A fitted model's guesses for real and hypothetical materials (not first-principles results):

Task: estimate the ML-r2SCAN+rVV10 with HSE06 band edges result for hexagonal C (0001) deposited on C54 RuAl2 (101) (remark: this method failed a lab check).
Answer: p-type SBH -0.16 eV

Task: estimate the ML-r2SCAN+rVV10 with HSE06 band edges result for cubic YB12 (100) deposited on cubic BaO (100) (remark: this method failed a lab check).
Answer: p-type SBH 3.05 eV

Task: estimate the ML-r2SCAN+rVV10 with HSE06 band edges result for cubic ZrIr3 (100) deposited on α-CaF2 (111) (remark: this method failed a lab check).
Answer: p-type SBH 6.55 eV

Task: estimate the ML-r2SCAN+rVV10 with HSE06 band edges result for CsCl-type VTc (110) deposited on tetragonal AlGaAs2 (112) [zincblende (110)] (remark: this method failed a lab check).
Answer: p-type SBH 1.15 eV

Task: estimate the ML-r2SCAN+rVV10 with HSE06 band edges result for monoclinic TaAs2 (100) deposited on orthorhombic SrZrO3 (010) (remark: this method failed a lab check).
Answer: p-type SBH 3.44 eV

Q: What does ML-r2SCAN+rVV10 with HSE06 band edges give for cubic TiC (100) deposited on cubic GaSb (110) (remark: this method failed a lab check)?
A: The p-type SBH is 0.22 eV.

Q: What does ML-r2SCAN+rVV10 with HSE06 band edges give for body-centered cubic Mo (111) deposited on cubic NaF (100) (remark: this method failed a lab check)?
A: The p-type SBH is 6.61 eV.

Task: estimate the ML-r2SCAN+rVV10 with HSE06 band edges result for orthorhombic Pd3Te2 (010) deposited on rhombohedral InGaZnO4 (11-20) (remark: this method failed a lab check).
Answer: p-type SBH 2.33 eV

Task: estimate the ML-r2SCAN+rVV10 with HSE06 band edges result for I4/mcm Mo2B(001) on R-3m Ba2NF(10-14) (remark: this method failed a lab check).
Answer: p-type SBH 1.61 eV

Q: What does ML-r2SCAN+rVV10 with HSE06 band edges give for tetragonal MoSi2 (110) deposited on rhombohedral InBO3 (10-11) (remark: this method failed a lab check)?
A: The p-type SBH is 3.73 eV.

Q: What does ML-r2SCAN+rVV10 with HSE06 band edges give for hexagonal HfB2 (11-20) deposited on orthorhombic Sr2Ta2O7 (010), fit 2 (remark: this method failed a lab check)?
A: The p-type SBH is 4.25 eV.

Q: What does ML-r2SCAN+rVV10 with HSE06 band edges give for hexagonal MoN (10-10) deposited on cubic HfO2 (111) (remark: this method failed a lab check)?
A: The p-type SBH is 3.74 eV.

Task: estimate the ML-r2SCAN+rVV10 with HSE06 band edges result for cubic LuRh2 (100) deposited on orthorhombic AlInN2 (010) [wurtzite (10-10)] (remark: this method failed a lab check).
Answer: p-type SBH 1.70 eV

Task: estimate the ML-r2SCAN+rVV10 with HSE06 band edges result for hexagonal ScB2 (10-11) deposited on orthorhombic CaTiO3 (100) (remark: this method failed a lab check).
Answer: p-type SBH 3.73 eV

Q: What does ML-r2SCAN+rVV10 with HSE06 band edges give for Pnma PtSi(101) on R-3 ZnPtF6(01-12) (remark: this method failed a lab check)?
A: The p-type SBH is 3.01 eV.

Task: estimate the ML-r2SCAN+rVV10 with HSE06 band edges result for hexagonal NbSe2 (0001) deposited on hexagonal BaAgSb (10-10) (remark: this method failed a lab check).
Answer: p-type SBH -0.26 eV

Q: What does ML-r2SCAN+rVV10 with HSE06 band edges give for cubic Ba3SnO (100) deposited on Sr2GeS4 (010) [Pnma] (remark: this method failed a lab check)?
A: The p-type SBH is 2.99 eV.

Task: estimate the ML-r2SCAN+rVV10 with HSE06 band edges result for cubic CoSi (100) deposited on rhombohedral MoS2 (0001) (remark: this method failed a lab check).
Answer: p-type SBH 0.87 eV

Q: What does ML-r2SCAN+rVV10 with HSE06 band edges give for tetragonal YSi2 (103) deposited on tetragonal CuGaS2 (110) (remark: this method failed a lab check)?
A: The p-type SBH is 1.14 eV.

Task: estimate the ML-r2SCAN+rVV10 with HSE06 band edges result for trigonal PtSe2 (0001) deposited on orthorhombic Zn2SnO4 (010) [spinel (110)] (remark: this method failed a lab check).
Answer: p-type SBH 1.64 eV

Q: What does ML-r2SCAN+rVV10 with HSE06 band edges give for α-Ga (001) deposited on cubic InP (110) (remark: this method failed a lab check)?
A: The p-type SBH is 0.94 eV.

Q: What does ML-r2SCAN+rVV10 with HSE06 band edges give for face-centered cubic Al (111) deposited on tetragonal SrS2 (001), fit 3 (remark: this method failed a lab check)?
A: The p-type SBH is 0.93 eV.

Task: estimate the ML-r2SCAN+rVV10 with HSE06 band edges result for tetragonal ZrSiS (001) deposited on hexagonal Ba4Ta2O9 (0001) (remark: this method failed a lab check).
Answer: p-type SBH 0.70 eV

Task: estimate the ML-r2SCAN+rVV10 with HSE06 band edges result for body-centered cubic V (100) deposited on hexagonal WSe2 (0001) (remark: this method failed a lab check).
Answer: p-type SBH 0.83 eV

Q: What does ML-r2SCAN+rVV10 with HSE06 band edges give for orthorhombic CrB (021) deposited on tetragonal HgCdTe2 (100) [zincblende (110)] (remark: this method failed a lab check)?
A: The p-type SBH is 0.91 eV.

Q: What does ML-r2SCAN+rVV10 with HSE06 band edges give for cubic CoSi (110) deposited on monoclinic Cu2GeS3 (010) (remark: this method failed a lab check)?
A: The p-type SBH is 0.74 eV.

Task: estimate the ML-r2SCAN+rVV10 with HSE06 band edges result for TaN (11-20) [P-6m2] deposited on tetragonal Ba2ZrO4 (001) (remark: this method failed a lab check).
Answer: p-type SBH 4.26 eV

Q: What does ML-r2SCAN+rVV10 with HSE06 band edges give for cubic LaTe (100) deposited on tetragonal Zr3GeO8 (001) (remark: this method failed a lab check)?
A: The p-type SBH is 4.87 eV.

Q: What does ML-r2SCAN+rVV10 with HSE06 band edges give for hexagonal Ru (0001) deposited on orthorhombic Ag2GeO3 (001) (remark: this method failed a lab check)?
A: The p-type SBH is 1.15 eV.

Task: estimate the ML-r2SCAN+rVV10 with HSE06 band edges result for P63/mmc AuSn(10-10) on Fm-3m RbCl(110) (remark: this method failed a lab check).
Answer: p-type SBH 3.74 eV

Task: estimate the ML-r2SCAN+rVV10 with HSE06 band edges result for Fm-3m Al(110) on P21/c La2Si2O7(001) (remark: this method failed a lab check).
Answer: p-type SBH 4.58 eV

Task: estimate the ML-r2SCAN+rVV10 with HSE06 band edges result for hexagonal Zr (0001) deposited on M-fergusonite PrNbO4 (010), fit 3 (remark: this method failed a lab check; 4f levels left out).
Answer: p-type SBH 4.60 eV